# Surrogate-model predictions for materials that may not exist

Q: What does ML-r²SCAN+rVV10 give for amorphous Si52Al26Zr16Mg6 oxide (remark: a learned potential made the glass)?
A: The Young's modulus is 87 GPa.

Q: What does ML-r²SCAN+rVV10 give for amorphous Ge33P9Te50Se8 (remark: a learned potential made the glass)?
A: The Young's modulus is 23.8 GPa.

Task: estimate the ML-r²SCAN+rVV10 result for amorphous In67Zn26W7 oxide (remark: a learned potential made the glass).
Answer: Young's modulus 100 GPa

Q: What does ML-r²SCAN+rVV10 give for glassy Zr₀.₄₆Hf₀.₃₆Sr₀.₁₈O₁.₄₂N₀.₂₇ (remark: a learned potential made the glass)?
A: The Young's modulus is 121 GPa.

Task: estimate the ML-r²SCAN+rVV10 result for glassy HfO₂-La₂O₃-Al₂O₃-TiO₂ (molar ratio 65.9:8.8:8.8:16.5) (remark: a learned potential made the glass).
Answer: Young's modulus 130 GPa

Task: estimate the ML-r2SCAN meta-GGA result for glassy Fe₅₂Si₂₄B₁₈P₆ (remark: a learned potential made the glass; the modulus is about 15% above a fully relaxed glass's).
Answer: Young's modulus 184 GPa

Task: estimate the ML-r²SCAN+rVV10 result for amorphous Zn81Ga19 oxide (remark: a learned potential made the glass).
Answer: Young's modulus 90 GPa

Task: estimate the ML-r²SCAN+rVV10 result for amorphous Mg40Ti31Si29 oxide (remark: a learned potential made the glass).
Answer: Young's modulus 105 GPa